Y7In13 in P-3m1 was studied in ML-r²SCAN, where its reflectance (dip in reflectance) equals 56 %. Within ML-r²SCAN, Sr23In2Sb39Pd4 in Pmn2_1 is found to have a reflectance (dip in reflectance) of 39 %.